Estimated by a model fitted to DFT

According to ML-predicted HSE06, the Si_Hf-W_Hf complex in HfO2 (Pca21) (remark: shallow levels aren't counted) has a (+3/+2) level measured from the valence band maximum of 0.58 eV.
According to ML-predicted DFT-HSE06, vanadium incorporated on the silicon sublattice complexed with sulfur incorporated on the silicon sublattice in 4H-CSi has a complex binding energy for S_{Si}⁺ + vanadium_{Si}⁰ ⇌ (S_{Si}-vanadium_{Si})⁺ (positive if bound) of 1.15 eV.
At the ML-predicted HSE06 level, a nearest-neighbor pair of an extra, interstitial Al atom and Ge on the Al site in 2H-AlN shows a fixed-charge binding energy for Ge_Al(+1) + Al_i(+3) → Ge_Al–Al_i(+4) of -1.75 eV.
According to surrogate HSE06, substitutional Ca on the Al site paired with substitutional Sr on the Al site at nearest-neighbour distance in α-Al2O3 (R-3c) (remark: shallow levels aren't counted) has a transition level above valence band (0/-1) of 1.39 eV.